These notes report only estimates from a machine-learned model of what the named methods would give, not calculations or measurements. Some random noise has been added.

Our ML-estimated r²SCAN estimate of the dopant segregation energy for amorphous Al2Ti2O7 on Si (001) with In substituting for Si at the interface (remark: an idealized interface; a learned potential made the glass) is -0.1 eV.
Evaluating the total complex binding energy (summed formation energies of the neutral constituents minus that of the neutral cluster) for a vacant site bordered by one S and one Se in substitutional positions in diamond-cubic Ge (Fd-3m) with ML-estimated HSE gives 4.22 eV.
Estimated dopant segregation energy (positive if the dopant prefers the semiconductor interior to every interface site) for an extra N atom between lattice sites at the interface between Ca5Ge3 and SiGe (110) (remark: an idealized interface) (ML-estimated r²SCAN): -2.5 eV.
Within ML-estimated r²SCAN, the work of adhesion (energy per area to part the interface into relaxed surfaces, leaving the impurity where the energy is lower) for the Ni (001)/Y2SiO5 (001) boundary decorated with S at a dose of 1.0e15 cm^-2 (remark: not checked against measurements) comes to about 0.2 J/m².
